Estimates for ideal, clean interfaces

With ML-r2SCAN+rVV10, we obtain for the Ni₃S₂(10-11)/BiOF(001) interface (remark: this method failed a lab check: work of separation) a separation work of 0.5 J/m2. Calculations on the SrTl(100)/LaRh₂(100) interface with ML-r2SCAN+rVV10 yield a separation work of 2.23 J/m2. Calculations on the SrMg₂Sb₂(0001)/GaAs(100) interface with ML-r2SCAN+rVV10 yield a separation work of 0.88 J/m2. Calculations on the V₃B₂(100)/InF₃(01-12) interface with ML-r2SCAN+rVV10 (remark: this method failed a lab check: work of separation) yield a separation work of 2.39 J/m2.